Estimates, from a fitted model

ML-estimated melting point [K]
Sn2Yb | 1186
Ga29Na2 | 496
In11Mg2 | 486
TmZn6 | 1142
CuGd2 | 1022
Ba2BrP (R-3m, #166) | 1581
In2FeO4 | 1983
S3Sb | 683
GaI4Na | 566
PbBrCl (lead bromochloride) | 700
LuGdO3 | 2576
NiBiRh2 | 1361
TeBr4 (tellurium tetrabromide) | 451
Cs1.65Rb0.35 | 307
CsCoBr3 | 807
Cl6Rb3Tb | 1073